Calculated results with some random noise added

At the approximate HSE06 level, Ga on the Si sublattice paired with F on the C sublattice at nearest-neighbour distance in 4H-SiC shows a E_B (neutral) of 4.52 eV.
According to approximate HSE06, a vacancy left by a missing Ga atom in the first coordination shell of S on the O sublattice in beta-Ga2O3 [C2/m] (remark: S_O–v_Ga can rearrange into a lower defect; v_Ga can rearrange into a lower defect) has a binding energy (positive if they attract) (S_O(0) + v_Ga(-1) → S_O–v_Ga(-1)) of 2.48 eV.
According to approximate HSE06, C occupying one Ga site adjacent to a vacant N site in wurtzite GaN [P63mc] (remark: C_Ga–v_N can rearrange into a lower defect) has a binding energy with pair and constituents neutral of 1.52 eV.
According to approximate HSE06, C on O's site next to Nb on Hf's site in monoclinic HfO2 [P21/c] has a binding energy associated with C_O(-2) + Nb_Hf(-1) → C_O–Nb_Hf(-3) of -0.82 eV.